According to ML-HSE, CaKPO₄ in No. 2 has an estimated band gap Eg of 6.83 eV.
According to ML-GW (G0W0@r2SCAN), Mg7Nb14TeSe28 in Cc has an estimated band gap Eg of 0.71 eV.
At the ML-HSE level, Zn29Ga2Se24S8 in P-42m shows an estimated band gap Eg of 2.38 eV.
According to ML-HSE, Rh₂VSe₄ in No. 12 has an estimated band gap Eg of 0.32 eV.
According to ML-HSE, ordered In₀.₇₅Al₀.₂₅Bi in No. 215 has an estimated band gap Eg of 0.00 eV.
At the ML-HSE level, Zn₁₅SeO₁₆ in No. 8 shows an estimated band gap Eg of 1.55 eV.
According to ML-HSE, Mg5Cu2O7 in Cmc21 has an estimated band gap Eg of 3.23 eV.
According to ML-HSE, ErPa2N4 in Fd-3m (remark: 4f levels left out) has an estimated band gap Eg of 0.00 eV.
At the ML-GW (G0W0@r2SCAN) level, Sr2CdP2 in Cmc21 shows an estimated band gap Eg of 1.93 eV.
According to ML-HSE, PtAgCsF₆ in No. 149 has an estimated band gap Eg of 4.42 eV.
At the ML-HSE06 with spin-orbit coupling level, Fe₄MnCaO₈ in No. 216 shows an estimated band gap Eg of 2.21 eV.
According to ML-HSE, InRb₂Br₅ in No. 5 has an estimated band gap Eg of 3.58 eV.